# Properties predicted by machine learning for possibly hypothetical materials (not simulated directly)

When Rb<sub>2</sub>GeIn<sub>2</sub>O<sub>6</sub> (C2/m) is calculated with ML-r²SCAN, the cohesive energy with spin-orbit coupling is 4.2 eV/atom.